Machine-learning estimates, not calculations

Compound & Symmetry & System & Method & Result \\
\hline
ferroelectric orthorhombic HfO2 & - & nearest-neighbor pair of Si at a Hf site and a Be_Hf substitution & estimated HSE06 & pair binding energy (Be_Hf(-2) + Si_Hf(-2) → Be_Hf–Si_Hf(-4)) 0.1 eV \\
hexagonal GaN & - & complex of S replacing a N atom and Sb substituting for Ga & ML-predicted HSE06 & binding energy for E_F pinned at the valence band's top -1.43 eV \\
theta-Al2O3 & - & one Se atom in place of a host O atom in the first coordination shell of the V_Al defect & ML-HSE06 & binding energy with the Fermi level at the conduction band's bottom 1.18 eV \\
monoclinic ZrO2 & P21/c & first-neighbour pair formed by substitutional Li on the Zr site and the Ba-on-Zr substitution & ML-estimated HSE06 & binding energy of the complex formed via Ba_Zr(0) + Li_Zr(0) → Ba_Zr–Li_Zr(0) 2.1 eV \\
4H-SiC & - & Sc-on-C substitution and Bi occupying one Si site on neighbouring sites & ML-estimated HSE06 & complex binding energy, Bi_Si(+1) + Sc_C(+1) → Bi_Si–Sc_C(+2) 0.52 eV \\
Hf0.5Zr0.5O2 in hafnia's polar orthorhombic form, with Hf and Zr in alternate (001) planes & - & Ge on the Hf site paired with Ti on the Zr site & ML-HSE06 & neutral binding energy 0.22 eV \\